Estimated by a model fitted to DFT

[estimated r2SCAN+rVV10] tetragonal V₃B₂(201)/orthorhombic YScO₃(100) (remark: this method failed a lab check: work of separation): work of separation = 2.4 J/m²
[estimated r2SCAN+rVV10] Pbcn W2C(111) on Fm-3m Rb2SnCl6(100) (remark: this method failed a lab check: work of separation): work of separation = 0.7 J/m²
[estimated r2SCAN+rVV10] cubic Nb(110)/cubic BP(100) (remark: this method failed a lab check: work of separation): work of separation = 4.1 J/m²
[estimated r2SCAN+rVV10] cubic FeCo(110)/orthorhombic LaAsTe(101) (remark: this method failed a lab check: work of separation): work of separation = 1.4 J/m²
[estimated r2SCAN+rVV10] orthorhombic NiGe(101)/trigonal Nd₂O₃(0001) (remark: this method failed a lab check: work of separation): work of separation = 1.3 J/m²
[estimated r2SCAN+rVV10] P42/mbc SeO2(100) on R-3c Fe2O3(0001): work of separation = 0.6 J/m²
[estimated r2SCAN+rVV10] cubic HoHg(111)/tetragonal Hf₃Te₂(001): work of separation = 1.2 J/m²
[estimated r2SCAN+rVV10] monoclinic AlGa₃N₄(010) [wurtzite (11-20)]/orthorhombic Bi₂SiO₅(100): work of separation = 2.6 J/m²
[estimated r2SCAN+rVV10] tetragonal NbRu(111)/orthorhombic TiGe₂(111): work of separation = 4 J/m²
[estimated r2SCAN+rVV10] R-3m LiPb(11-20) on Fm-3m Ag(111): work of separation = 1.3 J/m²
[estimated r2SCAN+rVV10] orthorhombic Ni₂Ge(100)/cubic Cs₂ZrCl₆(100) (remark: this method failed a lab check: work of separation): work of separation = 0.4 J/m²
[estimated r2SCAN+rVV10] Immm Sr2PdO3(001) on R-3c AlF3(0001): work of separation = 0.5 J/m²
[estimated r2SCAN+rVV10] orthorhombic MoO₃(100)/tetragonal Si₃Ge(112) [diamond structure (110)]: work of separation = 1.7 J/m²
[estimated r2SCAN+rVV10] trigonal Ta₂C(0001)/cubic LaMg₃(110): work of separation = 3.1 J/m²
[estimated r2SCAN+rVV10] cubic ZrC(100)/cubic Si(111) (remark: this method failed a lab check: work of separation): work of separation = 2.9 J/m²
[estimated r2SCAN+rVV10] orthorhombic NiGe(101)/tetragonal Ba₂ZrS₄(110) (remark: this method failed a lab check: work of separation): work of separation = 1.3 J/m²